Within ML-HSE06 hybrid DFT, Al$_3$CuAs$_2$Te$_2$ (001) [P-4m2] (from the bulk band edges) is found to have an ionization energy of 5.0 eV.
Within ML-r2SCAN+rVV10, the (012) surface of CsAuSe [Pmma] (from the bulk band edges) is found to have an ionization energy of 4.3 eV.
Within ML-HSE06 hybrid DFT, SnSi$_2$N$_4$ (211) [Fd-3m] (from the bulk band edges) is found to have an ionization energy of 6.6 eV.
ZrCd$_2$O$_4$ (010) [Fddd] (from the bulk band edges) was studied in ML-HSE06 hybrid DFT, where its ionization energy equals 7.6 eV.
CaGeO$_3$ (001) [C2/c] (from the bulk band edges) was studied in ML-r2SCAN meta-GGA, where its ionization energy equals 6.8 eV.
Li$_5$PO$_4$Se (101) [P4/nmm] (from the bulk band edges) was studied in ML-HSE06 hybrid DFT, where its ionization energy equals 5.5 eV.
Within ML-r2SCAN meta-GGA, ordered In$_{1.75}$Ga$_{0.25}$O$_3$ (111) [C2/c] (from the bulk band edges) is found to have an ionization energy of 6.8 eV.
Within ML-r2SCAN+rVV10, SnZnCs$_2$Te$_4$ (101) [I-42m] (from the bulk band edges) is found to have an ionization energy of 4.6 eV.
Within ML-r2SCAN meta-GGA, GaScZnO$_4$ (001) [Imma] (from the bulk band edges) is found to have an ionization energy of 6.4 eV.
Within ML-HSE06 hybrid DFT, VSr$_3$O$_5$ (100) [P42$_1$2] (from the bulk band edges) is found to have an ionization energy of 3.1 eV.
Within ML-HSE06 hybrid DFT, the (321) surface of Rb2Li4O3 [I4/mmm] (from the bulk band edges) is found to have an ionization energy of 3.3 eV.
GaLu$_3$S$_6$ (111) [C2/c] (from the bulk band edges) was studied in ML-r2SCAN meta-GGA, where its ionization energy equals 6.2 eV.
CdGa$_4$Si$_2$HgP$_8$ (001) [P1] (from the bulk band edges) was studied in ML-r2SCAN+rVV10, where its ionization energy equals 5.3 eV.
Within ML-r2SCAN meta-GGA, CuSrBaO$_3$ (11-1) [C2/m] (from the bulk band edges) is found to have an ionization energy of 3.2 eV.
Within ML-HSE06 hybrid DFT, the (0 1 0) surface of Sr6MnC2N7 [P21212] (from the bulk band edges) is found to have an ionization energy of 2.7 eV.
Within ML-HSE06 hybrid DFT, FeZnKF$_6$ (011) [C2/c] (from the bulk band edges) is found to have an ionization energy of 8.9 eV.
The (100) surface of BaAg2SnSe2S2 [C2] (from the bulk band edges) was studied in ML-HSE06 hybrid DFT, where its ionization energy equals 5.0 eV.
Tl$_3$SbCl$_6$ (10-1) [P2$_1$/c] (from the bulk band edges) was studied in ML-HSE06 hybrid DFT, where its ionization energy equals 6.0 eV.
Within ML-HSE06 hybrid DFT, the (111) surface of Sr5BeO6 [C2/m] (from the bulk band edges) is found to have an ionization energy of 4.2 eV.
Within ML-HSE06 hybrid DFT, SnPdAg$_2$F$_8$ (010) [P-1] (from the bulk band edges) is found to have an ionization energy of 7.7 eV.
Within ML-r2SCAN meta-GGA, Bi$_2$GeSe$_5$ (10-1) [P2$_1$/c] (from the bulk band edges) is found to have an ionization energy of 5.6 eV.
Within ML-r2SCAN+rVV10, Al$_2$GaSb$_3$ (010) [Cc] (from the bulk band edges) is found to have an ionization energy of 4.9 eV.
Within ML-r2SCAN+rVV10, chalcopyrite ZnSiSb$_2$ (001) (from the bulk band edges) is found to have an ionization energy of 4.8 eV.
NbBaRbO$_4$ (010) [Pnma] (from the bulk band edges) was studied in ML-r2SCAN meta-GGA, where its ionization energy equals 6.0 eV.